| Crystal | Space group | Method | m_e* [mₑ] |
|---|---|---|---|
| C6H7CuN4 | P-1 | ML-r2SCAN+rVV10 | 4 |
| AlTiNbO6 | P-31c, #163 | ML-r2SCAN meta-GGA | 1.9 |
| Ca4TbO(BO3)3 | Cm | ML-r2SCAN meta-GGA | 0.6 |
| Ga5P3O2S | Pmm2, #25 | ML-r2SCAN meta-GGA | 0.24 |
| FrGdTe2 | R-3m | ML-r2SCAN+rVV10 | 0.5 |
| BaSnS3 | Pnma, #62 | ML-r2SCAN+rVV10, without spin-orbit coupling, over all directions | 0.7 |
| K2GeSe2O2 | C2/c, #15 | ML-r2SCAN+rVV10 | 0.7 |
| CaAl2Cl8 | C2/c, #15 | ML-r2SCAN+rVV10 | 0.5 |
| Fr3K3Ac2Br12 | Aem2 | ML-r2SCAN+rVV10 | 0.4 |
| PbGaF5 | Imm2, #44 | ML-r2SCAN meta-GGA | 0.9 |
| Li2PbTiO4 | Pmn21, #31 | ML-r2SCAN meta-GGA | 1.0 |
| In3Ga3B2As4P4 | P-6, #174 | ML-r2SCAN meta-GGA | 0.18 |
| Hg3TiO2F6 | Cmmm, #65 | ML-r2SCAN+rVV10 | 0.5 |
| LiCa4InAs4 | P21 | ML-r2SCAN meta-GGA | 0.5 |
| FrBaB3O6 | P321, #150 | ML-r2SCAN meta-GGA | 0.5 |
| ZnZrTa2O8 | P2 | ML-r2SCAN meta-GGA | 2.5 |
| MnCrVO6 | P42nm, #102 | ML-r2SCAN+U | 2.1 |
| Ba4Ta6O19 | I23, #197 | ML-r2SCAN meta-GGA | 0.6 |
| Mg3Be8Al6GeSiN16 | P3m1, #156 | ML-r2SCAN meta-GGA | 0.5 |
| Rb2CdPd2O6 | Pm-3m, #221 | ML-r2SCAN meta-GGA | 1.2 |
| C15H15ClN4O4 | P-1, #2 | ML-r2SCAN+rVV10 | 9 |
| C4H4CuN2O4Re | P21/c, #14 | ML-r2SCAN+rVV10 | 7 |
| Tb3TiGa4P3O20 | Imm2, #44 | ML-r2SCAN meta-GGA | 14 |
| Sm3MnAlS7 | P63, #173 | ML-r2SCAN+rVV10, without spin-orbit coupling, over all directions | 2.7 |
| Hf3Sn4F27 | C2/m | ML-r2SCAN meta-GGA | 1.4 |
| RbCd2F5 | C2, #5 | ML-r2SCAN meta-GGA | 0.5 |
| K2Ag2TiTe4 | C222, #21 | ML-r2SCAN+rVV10 | 1.0 |
| ScSeBr | P21/c, #14 | ML-r2SCAN+rVV10 | 1.8 |
| FrRbPa2Te6 | Fm-3m, #225 | ML-r2SCAN+rVV10 | 4 |
| In2FeSiO6 | P-1, #2 | ML-r2SCAN+U | 0.4 |
| CsSrCl3 | Pnma | ML-r2SCAN+rVV10 | 0.4 |
| BiSbSe2S | C2, #5 | ML-r2SCAN+rVV10 | 0.26 |